Calculated results with some random noise added

{"compound": "B1 MgO", "system": "(N_O–v_Mg) defect complex", "method": "approximate HSE06", "remark": "N_O–v_Mg can rearrange into a lower defect", "E(+1/−1) - E_VBM [eV]": 2.06}
{"compound": "wurtzite GaN", "system": "(Al_Ga–Ge_Ga) defect complex", "method": "approximate HSE06", "binding energy Eb (EF = Ev + Eg/2, isolated defects minus complex) [eV]": 0.17}
{"compound": "rutile SnO2", "space_group": "P42/mnm", "system": "Ta on Sn's site next to Zn on Sn's site", "method": "approximate HSE06", "binding energy Eb (Ta_Sn (q = +1) + Zn_Sn (q = -2) → (Ta_Sn-Zn_Sn) (q = -1), isolated defects minus complex) [eV]": 1.52}
{"compound": "corundum (Al2O3)", "system": "(Si_Al–v_Al) defect complex", "method": "approximate HSE06", "remark": "Si_Al–v_Al(-4) may not be converged; Si_Al–v_Al can rearrange into a lower defect; v_Al can rearrange into a lower defect", "binding energy Eb (Si_Al (q = -1) + v_Al (q = -3) → (Si_Al-v_Al) (q = -4), isolated defects minus complex) [eV]": -0.27}
{"compound": "cubic ordered Si0.5Ge0.5", "space_group": "F-43m", "system": "migration of the Ca interstitial, ordered zinc-blende, 2+ charge state", "method": "approximate r2SCAN", "3D migration barrier [eV]": 1.25}
{"compound": "romarchite (SnO)", "system": "(F_O–F_O) defect complex", "method": "approximate HSE06", "binding energy Eb (EF = Ev + Eg/2, isolated defects minus complex) [eV]": -0.2}
{"compound": "hexagonal BeO", "space_group": "P63mc", "system": "migration of the Mg_Be–v_Be pair, wurtzite, 2- charge state", "method": "approximate HSE06", "migration energy for two-dimensional diffusion in the (0 0 1) plane [eV]": 2.03}
{"compound": "cuprite Cu2O", "system": "(Mg_Cu–Zn_Cu) defect complex", "method": "approximate HSE06", "remark": "the host may rearrange around Mg_Cu–Zn_Cu(0)", "binding energy Eb (Mg_Cu (q = 0) + Zn_Cu (q = 0) → (Mg_Cu-Zn_Cu) (q = 0), isolated defects minus complex) [eV]": 1.46}